Estimates from a network trained on simulations:

According to ML-r2SCAN, EuTeC in P6_3mc has a volume scaling exponent of the magnetic moment of 0.02.